C$_{2}$H$_{8}$NO$_{5}$P (P2$_{1}$/c) / ML-r²SCAN+rVV10 / estimated VBM–CBM gap: 5.88 eV
Zn(10$\bar{1}$0)/1L PtSe$_{2}$ contact / ML-r²SCAN+rVV10 / work of separation without relaxation: 0.50 J m-2
Sr3Pd2Sn4 (C2/m) / ML-DFT-r2SCAN / estimated VBM–CBM gap: 0.00 eV
hexagonal Si$_{3}$N$_{4}$(0001)/OsAl$_{2}$(001) stack / ML-r²SCAN+rVV10 (remark: this method failed a lab check) / interface separation energy: 3.47 J m-2